Approximate values from a learned model for materials that may not exist (not first-principles results):

crystal; functional; remark; E [GPa]
amorphous Ni97Si3 oxynitride with 44% N; ML-r2SCAN+rVV10; a learned potential made the glass; 107
a-Bi42Te42Se16; ML-r2SCAN+rVV10; a learned potential made the glass; 23.4
amorphous 44.9In2O3·36.2SiO2·18.8TeO2; ML-r2SCAN+rVV10; a learned potential made the glass; 85
amorphous SiMgOxNy (Si:Mg = 78:22, O:N = 70:30); ML-r2SCAN+rVV10; a learned potential made the glass; 123